Neural-network predictions for known or invented materials

formula; space group; case; method; remark; result
NaMnHTe; P-6m2, #187; (30-31)-oriented surface, from the bulk band edges; ML-DFT-r2SCAN; -; ionization potential 4.45 eV
Y8C4Sb; C2/m, #12; -; ML-DFT-r2SCAN; -; E_f -0.54 eV atom⁻¹
Hg·NH3; Aem2, #39; -; ML-DFT-HSE06; -; predicted energy gap 0.48 eV
tetragonal Sn(100) on orthorhombic OsAs2(010); -; -; ML-r2SCAN+rVV10 with HSE06 band edges; this method failed a lab check; Schottky barrier height for electrons 0.21 eV
KTaO3/K0.5Ag0.5SbO3, strained to SrTiO3 (001); -; -; an ML model of a dielectric-dependent hybrid+SOC; this method failed a lab check; hole barrier from KTaO3 into K0.5Ag0.5SbO3 -0.74 eV
MnTiTe2; Pmmn, #59; (010)-oriented surface; ML-r2SCAN+rVV10; -; work function φ 4.45 eV
Ir(111)–wurtzite-structured GaN(10−10) interface; -; -; ML-r2SCAN+rVV10 with HSE06 band edges; -; Schottky barrier height for electrons 1.67 eV
fcc Pd; -; Mo as a dilute alloying solute; ML-DFT-r2SCAN; -; heat of solution with respect to the pure elemental solute -0.71 eV
Bi3NbS7; Cmcm, #63; (011)-oriented surface; an ML model of the study of adsorption in HSE06 (starting from r2SCAN's structures); -; HSE06 adsorption energy of OH 0.73 eV
amorphous Ta36Al32Si32 oxide; -; -; ML-DFT-HSE06; a learned potential made the glass; predicted energy gap including band tails 4.90 eV
Zr3CO4; Cmcm, #63; (011)-oriented surface; ML-DFT-r2SCAN; -; ionization potential 4.98 eV
Pm-3m KMgF3(110) on Pa-3 SrN2O6(110); -; -; ML-r2SCAN+rVV10; this method failed a lab check; ideal work of separation (W_sep) 0.69 J/m²